Machine-learning estimates, not calculations

{"formula": "R-3m KLaO2(10-14) on Fm-3m CaO(100)", "xc": "estimated r2SCAN+rVV10", "work per unit area to separate the interface into two free surfaces [J m⁻²]": 0.54}
{"formula": "Fm-3m Cs2TeBr6(111) with an Im-3m V(110) overlayer", "xc": "estimated r2SCAN+rVV10", "remark": "this method failed a lab check: work of separation", "work per unit area to separate the interface into two free surfaces [J m⁻²]": 1.55}
{"formula": "P4/mmm FeNi(101) with a Cmcm TiSi2(001) overlayer", "xc": "estimated r2SCAN+rVV10", "work per unit area to separate the interface into two free surfaces [J m⁻²]": 3.73}
{"formula": "P-42_1m BaTe3(001) with a Pm-3m MgPd(110) overlayer", "xc": "estimated r2SCAN+rVV10", "remark": "this method failed a lab check: work of separation", "work per unit area to separate the interface into two free surfaces [J m⁻²]": 1.29}
{"formula": "P63/mmc Ti2AlN(0001) on P4/mmm BaNb7O9(001)", "xc": "estimated r2SCAN+rVV10", "work per unit area to separate the interface into two free surfaces [J m⁻²]": 2.39}
{"formula": "F-43m GaP(110) with a P-3m1 PtTe2(0001) overlayer", "xc": "estimated r2SCAN+rVV10", "remark": "this method failed a lab check: work of separation", "work per unit area to separate the interface into two free surfaces [J m⁻²]": 0.34}
{"formula": "Nb(110) bonded to Ca-terminated CaZrO3(010) (orthorhombic perovskite type)", "xc": "estimated r2SCAN+rVV10", "remark": "this method failed a lab check: a work of adhesion's change between two substrates", "reversible work per unit area to separate the interface into two free surfaces [J m⁻²]": 1.44}
{"formula": "F-43m AlAs(110) with a Fm-3m Pd(100) overlayer", "xc": "estimated r2SCAN+rVV10", "remark": "this method failed a lab check: work of separation", "work per unit area to separate the interface into two free surfaces [J m⁻²]": 3.05}
{"formula": "P6/mmm YB2(10-11) with a P-6m2 WN(0001) overlayer", "xc": "estimated r2SCAN+rVV10", "work per unit area to separate the interface into two free surfaces [J m⁻²]": 5.25}
{"formula": "P-3m1 TiTe2(0001) with a Pm-3m ZrIr3(100) overlayer", "xc": "estimated r2SCAN+rVV10", "work per unit area to separate the interface into two free surfaces [J m⁻²]": 1.9}
{"formula": "Cmcm TaB(111) on Pnma Ni2Ge(100)", "xc": "estimated r2SCAN+rVV10", "work per unit area to separate the interface into two free surfaces [J m⁻²]": 3.89}
{"formula": "Pm-3m ZrIr3(100) on P63/mmc Tm(10-10)", "xc": "estimated r2SCAN+rVV10", "work per unit area to separate the interface into two free surfaces [J m⁻²]": 4.92}
{"formula": "F-43m DyNiSb(110) with a R-3m Bi(01-12) overlayer", "xc": "estimated r2SCAN+rVV10", "remark": "this method failed a lab check: work of separation", "work per unit area to separate the interface into two free surfaces [J m⁻²]": 1.2}
{"formula": "Fm-3m HfO2(111) with a P6_3mc Ru7B3(0001) overlayer", "xc": "estimated r2SCAN+rVV10", "remark": "this method failed a lab check: work of separation", "work per unit area to separate the interface into two free surfaces [J m⁻²]": 1.94}
{"formula": "Fm-3m NbC(100) with a P6/mmm TaB2(10-12) overlayer", "xc": "estimated r2SCAN+rVV10", "work per unit area to separate the interface into two free surfaces [J m⁻²]": 3.46}
{"formula": "R-3m KDyS2(10-14) with a P-3m1 TiSe2(0001) overlayer", "xc": "estimated r2SCAN+rVV10", "remark": "this method failed a lab check: work of separation", "work per unit area to separate the interface into two free surfaces [J m⁻²]": 0.32}
{"formula": "Pm-3m NiAl(111) on I4/mmm La2O2Te(101)", "xc": "estimated r2SCAN+rVV10", "remark": "this method failed a lab check: work of separation", "work per unit area to separate the interface into two free surfaces [J m⁻²]": 1.25}
{"formula": "R-3c NdAlO3(01-12) with a Pnma GeSe(001) overlayer", "xc": "estimated r2SCAN+rVV10", "work per unit area to separate the interface into two free surfaces [J m⁻²]": 0.96}
{"formula": "I4/mmm Ca4Sb2O(001) on Pa-3 MgSe2(100)", "xc": "estimated r2SCAN+rVV10", "work per unit area to separate the interface into two free surfaces [J m⁻²]": 0.71}
{"formula": "P2_1/c MoO2(010) with an I4/mcm CuAl2(211) overlayer", "xc": "estimated r2SCAN+rVV10", "work per unit area to separate the interface into two free surfaces [J m⁻²]": 1.76}
{"formula": "P6_3/mmc Zn(0001) with an I4/mcm Ir3Si(001) overlayer", "xc": "estimated r2SCAN+rVV10", "work per unit area to separate the interface into two free surfaces [J m⁻²]": 3.65}
{"formula": "I4/mmm MoSi2(101) on P3121 Te(10-10)", "xc": "estimated r2SCAN+rVV10", "remark": "this method failed a lab check: work of separation", "work per unit area to separate the interface into two free surfaces [J m⁻²]": 1.4}
{"formula": "Ibam Ba2ZnSb2(010) with an Im-3m Mo(100) overlayer", "xc": "estimated r2SCAN+rVV10", "remark": "this method failed a lab check: work of separation", "work per unit area to separate the interface into two free surfaces [J m⁻²]": 1.58}
{"formula": "Cmce LaOS(110) with a Fm-3m Rh(100) overlayer", "xc": "estimated r2SCAN+rVV10", "remark": "this method failed a lab check: work of separation", "work per unit area to separate the interface into two free surfaces [J m⁻²]": 1.83}
{"formula": "P4/nmm LaCuOS(001) with a Pm-3m TlCl(100) overlayer", "xc": "estimated r2SCAN+rVV10", "work per unit area to separate the interface into two free surfaces [J m⁻²]": 0.81}
{"formula": "R-3c AlF3(10-14) with a Fm-3m AgBr(110) overlayer", "xc": "estimated r2SCAN+rVV10", "work per unit area to separate the interface into two free surfaces [J m⁻²]": 0.46}
{"formula": "I4/mcm W2B(101) with a Cmcm Y3Ge4(001) overlayer", "xc": "estimated r2SCAN+rVV10", "work per unit area to separate the interface into two free surfaces [J m⁻²]": 3.66}
{"formula": "P6/mmm ThNi2(10-11) with a P6/mmm TaB2(0001) overlayer", "xc": "estimated r2SCAN+rVV10", "work per unit area to separate the interface into two free surfaces [J m⁻²]": 4.14}
{"formula": "P6_3/mmc Mg(10-10) with a Cmcm YSi(010) overlayer", "xc": "estimated r2SCAN+rVV10", "work per unit area to separate the interface into two free surfaces [J m⁻²]": 1.38}
{"formula": "Fm-3m Pt(100) with an Im-3m Cr(110) overlayer", "xc": "estimated r2SCAN+rVV10", "work per unit area to separate the interface into two free surfaces [J m⁻²]": 5.77}
{"formula": "F-43m CdSe(110) with a P4/mmm NbIr(101) overlayer", "xc": "estimated r2SCAN+rVV10", "remark": "this method failed a lab check: work of separation", "work per unit area to separate the interface into two free surfaces [J m⁻²]": 1.74}
{"formula": "Pm-3m TbHg(111) on Cmcm HfSi2(001)", "xc": "estimated r2SCAN+rVV10", "work per unit area to separate the interface into two free surfaces [J m⁻²]": 2.5}